amorphous La29S43Se28 was studied in ML-r2SCAN+rVV10 (remark: a learned potential made the glass), where its modulus of elasticity in tension equals 42 GPa.
Within ML-r2SCAN+rVV10, a-Si-B-Al-O-N (cation ratio Si:B:Al = 71:19:10, N/(N+O) = 0.59) (remark: a learned potential made the glass) is found to have a mass per unit volume of 2.7 g cm⁻³.